Task: estimate the ML-r2SCAN+rVV10 result for Cr3 Rb2 Te6 (#12).
Answer: volumetric mass density 5.2 g/cc

Task: estimate the ML-r2SCAN result for Lu4 Mn1 O1 Se6 (#6).
Answer: hole mass parallel to the c-axis 1.4 m_e

Q: What does ML-r2SCAN with spin–orbit coupling give for C18H15NCu3 (#2)?
A: The linear-in-k valence-band spin-splitting parameter is 0.000 eV Å.

Task: estimate the ML-r2SCAN+U result for Mn1 O6 Se1 Sr2 (#14) (at a temperature of 300 K).
Answer: frequency at 90% cumulative lattice thermal conductivity 255 cm⁻¹

Task: estimate the ML-r2SCAN result for Cr1 Ni14 Zn1 (#44).
Answer: magnetisation μ0M 0.47 T

Task: estimate the ML-r2SCAN+rVV10 with HSE06 band edges result for a holmium atom occupying a magnesium lattice site (Ho_Mg) in Cd2 Mg2 Se3 Te1 (#5) (growth conditions giving the lowest defect formation energy) (remark: further charges may be stable).
Answer: energy of formation for net charge -1 with the electron chemical potential at the VBM 4.6 eV

Task: estimate the ML-r2SCAN result for Ba2ZnPtO6 (P21/c).
Answer: F_vib(200 K) 33 meV atom⁻¹

Q: What does ML-r2SCAN give for Ir6 Mg1 Ti5 (#71)?
A: The real permittivity ε′ at 633 nm is 13.

Task: estimate the ML-r2SCAN+U result for Bi4 Ca1 Ni1 O8 (#160).
Answer: average acoustic velocity 1.9 km s⁻¹

Task: estimate the ML-r2SCAN result for Ti5Ge4N3 (R-3m).
Answer: magnetic moment per atom 0.00 μB per atom

Q: What does ML-r2SCAN give for Cu1 Ga3 P2 Se2 (#115)?
A: The universal elastic anisotropy index is 0.6.

Task: estimate the ML-r2SCAN and HSE06 result for CuZnPtO4 (Imma).
Answer: ε_ion 3.9